1. a-B50Co38P12: ML-r2SCAN meta-GGA (remark: a learned potential made the glass) ρ 6.24 g/cm³
2. amorphous Co77B16Sc7: ML-r2SCAN meta-GGA (remark: a learned potential made the glass) ρ 7.81 g/cm³
3. amorphous Ba69Hf31 oxynitride with 49% N: ML-r2SCAN+rVV10 (remark: a learned potential made the glass) ρ 6.28 g/cm³
4. B18Fe67Si15 metallic glass: ML-r2SCAN meta-GGA (remark: a learned potential made the glass) ρ 6.83 g/cm³
5. amorphous Al67Y28Zr5 oxide: ML-r2SCAN+rVV10 (remark: a learned potential made the glass) ρ 3.93 g/cm³
6. B33Co39Fe8Y20 metallic glass: ML-r2SCAN meta-GGA (remark: a learned potential made the glass) ρ 6.38 g/cm³
7. amorphous H52La39B9 oxynitride with 6% N: ML-r2SCAN+rVV10 (remark: a learned potential made the glass) ρ 5.25 g/cm³
8. a-ZrOxNy (O:N = 75:25): ML-r2SCAN+rVV10 (remark: a learned potential made the glass) ρ 5.57 g/cm³
9. a-As52Sc19Te29: ML-r2SCAN+rVV10 (remark: a learned potential made the glass) ρ 4.92 g/cm³
10. a-Ta0.57Y0.22Hf0.12Al0.09O2.13: ML-r2SCAN+rVV10 (remark: a learned potential made the glass) ρ 7.27 g/cm³
11. a-Si0.76Ca0.14B0.1O1.81: ML-r2SCAN+rVV10 (remark: a learned potential made the glass) ρ 2.35 g/cm³
12. a-Ge17Sb41Se42: ML-r2SCAN+rVV10 (remark: a learned potential made the glass) ρ 5.30 g/cm³